Surrogate-model predictions

Crystal; Method; Work of separation per unit area [J m⁻²]
Im-3m W(110) on Fm-3m Th(111); estimated r2SCAN+rVV10; 3.82
CdCN2(01-12) on a t-HfO2(100) substrate; estimated r2SCAN+rVV10; 1.74